a-Ti0.6Sc0.4O1.8 on Ge was studied in ML-r²SCAN with hybrid band edges (remark: a learned potential made the glass; this method failed a lab check), where its conduction band offset ΔE_c (positive if lower in Ge) equals 1.50 eV.

Within ML-r²SCAN with hybrid band edges, amorphous Si0.7Nb0.3O2.15 on GaN (remark: a learned potential made the glass; this method failed a lab check) is found to have a conduction band offset ΔE_c (positive if lower in GaN) of 1.89 eV.

a-GaO1.09N0.27 on 4H-SiC was studied in ML-r²SCAN with hybrid band edges (remark: a learned potential made the glass; this method failed a lab check), where its conduction band offset ΔE_c (positive if lower in 4H-SiC) equals -1.21 eV.

amorphous Zr0.6La0.4Se1.8 on GaN was studied in ML-r²SCAN with hybrid band edges (remark: a learned potential made the glass; this method failed a lab check), where its conduction band offset ΔE_c (positive if lower in GaN) equals 0.80 eV.

Within ML-r²SCAN with hybrid band edges, a-Ga0.5P0.5O1.71N0.19 on GaN (remark: a learned potential made the glass; this method failed a lab check) is found to have a conduction band offset ΔE_c (positive if lower in GaN) of 2.60 eV.

Within ML-r²SCAN with hybrid band edges, a-Al0.9Mg0.1O1.45 on ML MoTe2 (remark: a learned potential made the glass; this method failed a lab check) is found to have a conduction band offset ΔE_c (positive if lower in MoTe2) of 1.66 eV.

amorphous Ti1O1.22N0.52 on GaN was studied in ML-r²SCAN with hybrid band edges (remark: a learned potential made the glass; this method failed a lab check), where its conduction band offset ΔE_c (positive if lower in GaN) equals 0.08 eV.

a-Hf0.6Pr0.4O1.31N0.33 on 4H-SiC was studied in ML-r²SCAN with hybrid band edges (remark: a learned potential made the glass; this method failed a lab check; 4f levels left out), where its conduction band offset ΔE_c (positive if lower in 4H-SiC) equals 0.24 eV.